# Learned estimates of DFT results for possibly hypothetical materials

Calculations on tetragonal Nb$_5$Co$_3$ (P4/mmm) with ML-DFT-r2SCAN yield an electrical resistivity times electron MFP of 12.0 ×10⁻¹⁶ Ω m².
Calculations on rhombohedral BaSrMoGeO$_6$ (R3) with ML-DFT-r2SCAN yield a binding energy of the hole polaron of 214 meV.
Calculations on tetragonal ZnCuAl$_2$S$_4$ (I$\bar{4}$2m) with ML-DFT-r2SCAN yield a band gap E$_g$ neglecting spin-orbit coupling (r2SCAN) of 0.60 eV.
Calculations on monoclinic K$_2$TaNbO$_6$ (Cm) with ML-DFT-r2SCAN yield a universal anisotropy of 0.90.